Predictions of a model fitted to DFT.

We ran ML-r²SCAN on YPdSb (yttrium palladium antimonide) (space group F4̄3m) (remark: without LO-TO splitting) and found that its maximum zone-center phonon frequency (no LO-TO splitting) is 168 cm⁻¹.
When C₁₀H₁₀Na₂O₈S₂ (space group P2₁/c) is calculated with ML-r²SCAN+rVV10, the K_0 is 22.1 GPa.
When BeZnSi₂P₄ (space group I4̄) is calculated with an ML model of an optimally tuned hybrid with spin-orbit coupling, the estimated electronic band gap is 2.07 eV.
We ran ML-r²SCAN+rVV10 on ZnGa2GeAs4 (space group I-4) and found that its shear modulus of elasticity is 46.2 GPa.
We ran an ML model of a dielectric-dependent hybrid + spin-orbit coupling on the interface of LaScO₃ with BaGe₀.₅Sn₀.₅O₃, strained to SrTiO₃ (001) (remark: this method failed a lab check) and found that its valence band discontinuity ΔE_v (positive if higher in LaScO₃) is 0.34 eV.
We ran ML-r²SCAN on Ni2RhZn3 (space group Cmmm) and found that its shear modulus of elasticity is 75 GPa.
When K₂HgCdF₆ (potassium mercury cadmium fluoride) (space group Fm3̄m) is calculated with ML-r²SCAN, the estimated electronic band gap is 2.35 eV.
When hexagonal Zr₅Al₃C(101̄0) on orthorhombic MgB₄(101) is calculated with ML-r²SCAN+rVV10 (remark: this method failed a lab check), the work of separation (WoS) is 2.76 J/m².
When migration of the O vacancy in La₃Si₂O₈Cl (space group C2/c) (ion charge: -2, path: the easiest) is calculated with ML-HSE06 on a learned potential's paths, the E_m is 0.42 eV.
When the (001) surface plane of intermetallic Ba₃RhIn (space group Pm) is calculated with ML-r²SCAN, the surface energy σ is 0.33 J/m².
When Zr(0001)/Ta₂Si(112) (CuAl2 structure) is calculated with ML-r²SCAN+rVV10 (remark: this method failed a lab check), the interfacial cleavage energy is 4.05 J/m².
We ran ML-r²SCAN on the (0001) surface plane of EuZnSi (europium zinc silicide) (space group P6₃/mmc) and found that its surface energy σ is 1.18 J/m².